Machine-learning estimates, not calculations

{"compound": "SrPd5(0001) on La2GeI2(0001)", "method": "estimated r2SCAN+rVV10", "remark": "this method failed a lab check: work of separation", "ideal work of separation [J m⁻²]": 0.73}